Approximate values: calculated results with some random noise added.

In the case of a vertical indium oxybromide/hafnium nitride chloride heterostructure of monolayers, the E$_c$(top layer) - E$_c$(bottom layer) from approximate r2SCAN+rVV10 with HSE06 band edges is -0.1 eV.
For a vertical bismuth telluride/MoSi$_2$N$_4$ heterostructure of monolayers, we find the approximate r2SCAN+rVV10 with HSE06 band edges E$_c$(top layer) - E$_c$(bottom layer) to be about -2.07 eV.
Estimated E$_c$(top layer) - E$_c$(bottom layer) for a vertical WSTe/HfSeS heterostructure of monolayers (remark: unreliable, as it has next to no gap) (approximate r2SCAN+rVV10 with HSE06 band edges): 1.07 eV.
If you need the E$_c$(top layer) - E$_c$(bottom layer) for a vertical MoSeTe/PtTeSe heterostructure of monolayers, approximate r2SCAN+rVV10 with HSE06 band edges gives about 0.5 eV.
Modelling a vertical BiITe/molybdenum diselenide heterostructure of monolayers with approximate r2SCAN+rVV10 with HSE06 band edges, one finds that the E$_c$(top layer) - E$_c$(bottom layer) is -0.5 eV.
With approximate r2SCAN+rVV10 with HSE06 band edges, the E$_c$(top layer) - E$_c$(bottom layer) for a vertical boron nitride/molybdenum disulfide heterostructure of monolayers is 3.3 eV.
